# Predictions of a model fitted to DFT

At the ML-r2SCAN level, Y₈PdAg₂ (C2/m) shows a longitudinal elastic wave velocity (v_l) of 3.89 km s⁻¹.
At the ML-r2SCAN level, BaPbHf₂(BO₃)₄ (R3̄c) shows a longitudinal elastic wave velocity (v_l) of 5.40 km s⁻¹.